According to ML-r2SCAN+rVV10, SrCu₂SiSe₄ in I-42m, #121 has an E_form of -0.83 eV atom⁻¹.

At the ML-r2SCAN+rVV10 level, a (01-18)-oriented Pa₄SbS₃ surface in R-3m, #166 shows a work function of 3.01 eV.

According to ML-r²SCAN, Mg₃HfPd₄ in Pmma, #51 has an E_form of -0.70 eV atom⁻¹.

According to ML-r2SCAN+rVV10 with HSE06 band edges, an In (101)/rock salt-structured ScN (001) stack has an n-type SBH of -0.38 eV.

According to ML-r²SCAN, CdZnTe₂ (110) with an Ag₃In overlayer has an interfacial energy σ of 0.52 J/m².

At the ML-r²SCAN level, Mg₂HfPt₉ in P4/mmm, #123 shows an estimated electronic band gap of 0.00 eV.

At the ML-r2SCAN+rVV10 level, amorphous Nb₃₃Si₁₇As₂₄P₂₆ (remark: a learned potential made the glass) shows a formation energy E_f of -0.38 eV atom⁻¹.

According to ML-r2SCAN+rVV10, KCdScBr6 in P-31c has a CBM effective mass of 7.5 m_e.

At the ML-HSE level, PuBr3 in P-1 shows an estimated electronic band gap of 2.91 eV.

According to ML-HSE, the point defect Sb_Sn in SnF₄ in I4/mmm, #139 (remark: further charges may be stable) has an ε(+1/0) − Ev of 4.70 eV.

According to ML-r²SCAN, CsY2Mg3Pt3 in Amm2 has a bulk modulus B of 43.4 GPa.

According to ML-r2SCAN+U and HSE06, Ce₃WO₇ in P2₁2₁2₁, #19 has a high-frequency dielectric constant of 4.87.